Surrogate-model predictions

Within surrogate r²SCAN+rVV10, Fm-3m Pd(111) covered by Pmmn CuTe(001) is found to have a work of separation of 1.69 J/m². Within surrogate r²SCAN+rVV10, R-3m TlBiS<sub>2</sub>(0001) covered by Fm-3m Au(100) (remark: this method failed a lab check: work of separation) is found to have a work of separation of 0.72 J/m².